Predictions of a model fitted to DFT for possibly hypothetical materials

RbTlZnSnTe4 (#23), (110) surface plane / ML-r2SCAN / VBM depth below vacuum: 4.10 eV